Properties predicted by machine learning for materials that may not exist (not simulated directly)

ML-r2SCAN+rVV10 run on MgMn3Te4 (110) surface (space group No. 123) finished: surface energy γ = 0.4 J/m2
ML-HSE06 run on Ac2ONBr (space group No. 119) finished: estimated energy band gap = 2.0 eV
ML-r2SCAN run on amorphous Si5Se86S9 (remark: a learned potential made the glass) finished: static relative permittivity εr = 7.4
ML-HSE06 run on V3P2Te5 (space group No. 217), antimony at the tellurium position (remark: further charges may be stable) finished: acceptor ionization energy (-1/0) = 0.2 eV
ML-PBEsol run on Ga2SbSe (space group No. 123) finished: formation energy per atom = -0.2 eV atom⁻¹
ML-r2SCAN+rVV10 run on P63/mmc Mg(10-10) on P-3m1 CaMg2N2(0001), fit 2 (remark: this method failed a lab check) finished: interfacial work of separation = 0.8 J/m2
ML-r2SCAN run on a-SiO2/(Cs,Mg)Ox/a-HfO2 (Cs:Mg = 50:50 in the interlayer) (remark: a learned potential made the glass; this method failed a lab check; the HfO2 is largely crystalline) finished: Vth shift = -1.38 V
ML-r2SCAN run on Cs2CeUSe6 (space group No. 225) finished: effective mass of electrons = 7 m_e